formula	functional	remark	φBn [eV]
AlAs(001) covered by ZrNi	ML-r2SCAN with HSE06 band edges	this method failed a lab check	0.71
ZrZn2 on GaN(10-10)	ML-r2SCAN with HSE06 band edges	this method failed a lab check	0.68